Estimated by a model fitted to DFT

Within estimated r2SCAN+rVV10, P63/mmc TiSe(10-10) on P42/mnm CrO2(101) is found to have a work of separation of 1.36 J/m². Within estimated r2SCAN+rVV10, P6/mmm TaB2(10-11) on P63/mmc Ti2InN(10-10) is found to have a work of separation of 1.72 J/m². tetragonal zinc tin phosphide (100)/tetragonal Ba2OTe(001) was studied in estimated r2SCAN+rVV10, where its work of separation equals 0.31 J/m². Within estimated r2SCAN+rVV10, hexagonal copper(II) sulfide (0001)/delafossite PtCoO2(0001) is found to have a work of separation of 3.37 J/m².